Estimates, from a fitted model

For each compound: ML-estimated mean atomic volume [Å³]; ML-estimated Debye temperature Θ_D [K]
GeW6Co3Pd2P6 13.39 377
AlH9C3 10.14 328
Cs3GdCl6 37.8 148
Mn2H14C6Cl2N4O7 11.03 327
Sr2CuCl6 (Cmce) 25.5 226
RbOsCl6 27.3 146
GePd2S2 17.28 235
Rh5P4 13.90 368
K2NiS2O8 (P2_1/c) 13.86 387
PrAl0.06Mg0.94Ga (P-62m) 24.3 305
Sr2MgN2 19.21 353
Na10H7N2IO 15.63 332
BaAs2Au4 21.8 150
O9C3SIBr2 (C2/c) 17.07 197
Li4Rb3O14N7 14.80 253
Cu2H4C5SIN (Pc) 14.12 216